# Machine-learning estimates for known or invented materials (not simulated directly)

When amorphous Sn0.84In0.16Ox is calculated with ML-DFT (r2SCAN) (remark: a learned potential made the glass), the ε(0) is 14.9.
We ran ML-DFT (r2SCAN) on amorphous Zn0.7Al0.3O1.15 (remark: a learned potential made the glass) and found that its ε(0) is 10.8.
When amorphous Ge0.83Hf0.13Si0.04O2 is calculated with ML-DFT (r2SCAN) (remark: a learned potential made the glass), the ε(0) is 6.86.
We ran ML-DFT (r2SCAN) on amorphous La0.47Si0.39K0.08B0.06O1.61 (remark: a learned potential made the glass) and found that its ε(0) is 13.9.
When amorphous Sn0.57In0.43Ox is calculated with ML-DFT (r2SCAN) (remark: a learned potential made the glass), the ε(0) is 15.4.
We ran ML-DFT (r2SCAN) on amorphous Mo40Si34P26 oxide (remark: a learned potential made the glass) and found that its ε(0) is 6.98.
We ran ML-DFT (r2SCAN) on amorphous P3Se89Te8 (remark: a learned potential made the glass) and found that its ε(0) is 10.2.
When amorphous Al0.66Sn0.22Zn0.12O1.55 is calculated with ML-DFT (r2SCAN) (remark: a learned potential made the glass), the ε(0) is 10.7.
When amorphous Si0.53B0.36La0.11O1.77 is calculated with ML-DFT (r2SCAN) (remark: a learned potential made the glass), the ε(0) is 5.49.
We ran ML-DFT (r2SCAN) on amorphous Si81Hf19 oxynitride with 18% N (remark: a learned potential made the glass) and found that its ε(0) is 6.39.
We ran ML-DFT (r2SCAN) on amorphous Si0.47Al0.38Hf0.15O1.81 (remark: a learned potential made the glass) and found that its ε(0) is 6.81.
When amorphous Zr0.44Sc0.43Al0.13O1.72 is calculated with ML-DFT (r2SCAN) (remark: a learned potential made the glass), the ε(0) is 20.6.
When amorphous Si79Co21 oxynitride with 65% N is calculated with ML-DFT (r2SCAN) (remark: a learned potential made the glass), the ε(0) is 8.4.
When amorphous Sn0.06As0.8Se0.14 is calculated with ML-DFT (r2SCAN) (remark: a learned potential made the glass), the ε(0) is 18.9.
When amorphous Ta0.72Sr0.28O2.08 is calculated with ML-DFT (r2SCAN) (remark: a learned potential made the glass), the ε(0) is 16.3.
When amorphous Sn44P31Si15Ga10 oxide is calculated with ML-DFT (r2SCAN) (remark: a learned potential made the glass), the ε(0) is 8.5.